Surrogate-model predictions

1. bixbyite indium oxide [Ia-3, no. 206], nearest-neighbor Mo(In)–Na(i) pair: estimated HSE06 (remark: shallow levels aren't counted) transition level (4+/3+) above Ev 1.25 eV
2. IGZO [P2/m, no. 10], nearest-neighbor Ca(In)–H(i) pair, long-range-ordered alloy: ML-predicted HSE06 (remark: shallow levels aren't counted) donor level (+/0) above Ev 0.12 eV
3. c-silicon, nearest-neighbor As(Si)–F(Si) pair: ML-predicted HSE06 (remark: shallow levels aren't counted) donor level (+/0) above Ev 0.46 eV
4. A-lanthanum oxide, nearest-neighbor Si(La)–Mn(i) pair: surrogate HSE06 (remark: shallow levels aren't counted) transition level (5+/4+) above Ev 1.33 eV
5. 2H-WSe2 [P63/mmc], In on W's site next to interstitial F: estimated HSE06 (remark: shallow levels aren't counted) double acceptor level (-/2-) above Ev 0.62 eV
6. alpha-quartz SiO2 [P3221], Si on O's site next to interstitial Li: ML-estimated HSE06 (remark: shallow levels aren't counted) double donor level (2+/+) above Ev 1.84 eV
7. wurtzite zinc oxide [P6_3mc, no. 186], nearest-neighbor Te(O)–V(Zn) pair: ML-predicted HSE06 (remark: shallow levels aren't counted) double donor level (2+/+) above Ev 1 eV
8. wurtzite beryllium oxide, nearest-neighbor Cl(O)–H(i) pair: ML-estimated HSE06 (remark: shallow levels aren't counted) transition level (0/2-) above Ev 9.1 eV